1. glassy Ge₇₅Ta₂₁Cu₄: ML-r2SCAN (remark: a learned potential made the glass) energy of formation from the elements 0.15 eV atom⁻¹
2. glassy As₄₁Se₃₆Si₂₃: ML-r²SCAN+rVV10 (remark: a learned potential made the glass) energy of formation from the elements -0.13 eV atom⁻¹
3. glassy ZnO-Ga₂O₃ (molar ratio 91.9:8.1): ML-r²SCAN+rVV10 (remark: a learned potential made the glass) energy of formation from the elements -1.62 eV atom⁻¹
4. glassy B₂₃H₁₅N₃₇Si₂₅ (density 2.419 g/cm³): ML-r²SCAN+rVV10 (remark: a learned potential made the glass) energy of formation from the elements -0.64 eV atom⁻¹